Machine-learning estimates, not calculations

{"compound": "4H-SiC", "system": "nitrogen replacing a carbon atom beside gallium at a carbon site", "method": "ML-predicted HSE06", "remark": "shallow levels aren't counted", "+2/+1 level relative to the VBM [eV]": 0.22}